Surrogate-model predictions

ML-estimated HSE06 hybrid DFT run on beta-Ga₂O₃, Crᵢ-Oᵢ pair finished: E_b ((Crᵢ–Oᵢ)⁺ from Crᵢ⁺ + Oᵢ⁰, energy cost of separating the pair) = 1.38 eV
ML-estimated HSE06 hybrid DFT run on α-quartz GeO2 (space group P3121), Hf on Ge's site next to interstitial Cu finished: E_b (neutral pair from neutral constituents, energy cost of separating the pair) = 0.45 eV
ML-estimated HSE06 hybrid DFT run on Si, interstitial copper paired with interstitial vanadium finished: E_b (neutral pair from neutral constituents, energy cost of separating the pair) = 0.93 eV
ML-HSE06 hybrid DFT run on monoclinic HfO₂, Al_Hf-Mo_Hf pair finished: E_b ((Al_Hf–Mo_Hf)⁺ from Al_Hf⁻ + Mo_Hf²⁺, energy cost of separating the pair) = 0.76 eV
surrogate HSE06 hybrid DFT run on cubic diamond (C), Sn_C-Clᵢ pair finished: E_b (E_F at the CBM, energy cost of separating the pair) = 0.91 eV
estimated HSE06 hybrid DFT run on wurtzite ZnO (space group P63mc), Cl on O's site next to La on Zn's site finished: E_b (E_F at the CBM, energy cost of separating the pair) = -0.58 eV
surrogate HSE06 hybrid DFT run on wurtzite GaN (space group P63mc), C on Ga's site next to Hf on Ga's site finished: E_b ((C_Ga–Hf_Ga)⁰ from C_Ga⁺ + Hf_Ga⁺ + 2 e⁻, energy cost of separating the pair) = 0.73 eV
ML-HSE06 hybrid DFT run on wurtzite AlN (space group P63mc), As on Al's site next to Fe on Al's site finished: E_b ((As_Al–Fe_Al)³⁻ from As_Al²⁻ + Fe_Al⁻, energy cost of separating the pair) = -0.25 eV
surrogate HSE06 hybrid DFT run on sphalerite (ZnS), Ga_Zn-Mnᵢ pair finished: E_b ((Ga_Zn–Mnᵢ)³⁺ from Ga_Zn⁺ + Mnᵢ²⁺, energy cost of separating the pair) = -0.79 eV
ML-HSE06 hybrid DFT run on alpha-Al2O3 (space group R-3c), Fe on Al's site next to Ti on Al's site finished: E_b (E_F at the VBM, energy cost of separating the pair) = -0.89 eV
ML-estimated HSE06 hybrid DFT run on bixbyite In2O3 (space group Ia-3), Cl on O's site next to interstitial Co finished: E_b ((Cl_O–Coᵢ)⁴⁺ from Cl_O⁺ + Coᵢ³⁺, energy cost of separating the pair) = -1.21 eV
surrogate HSE06 hybrid DFT run on zinc-blende GaAs (space group F-43m), Ba on Ga's site next to interstitial Fe finished: E_b ((Ba_Ga–Feᵢ)⁰ from Ba_Ga⁻ + Feᵢ⁺, energy cost of separating the pair) = 0.51 eV